Surrogate-model predictions

[ML-predicted HSE06] α-Al2O3, Cl_i-F_i pair: binding energy (positive if they attract) (Cl_i(+1) + F_i(-1) → Cl_i–F_i(0)) = 1.3 eV
[estimated HSE06] silicon, Al on Si's site next to La on Si's site: fixed-charge binding energy for Al_Si(-1) + La_Si(+1) → Al_Si–La_Si(0) = 1.16 eV
[ML-predicted HSE06] 4H-SiC, K_Si-O_Si complex: binding energy (positive if they attract) (K_Si(-1) + O_Si(+1) → K_Si–O_Si(0)) = 2.9 eV